The ML-estimated resistivity of BaNi10As6 is usually quoted as 163 μΩ cm.